ML estimates for real and hypothetical materials.

When La2GaTe in Cmcm is calculated with ML-r²SCAN+rVV10, the plasma frequency is 2.3 eV.
We ran ML-r²SCAN on DyTiSb in I4/mmm and found that its plasma frequency is 2.3 eV.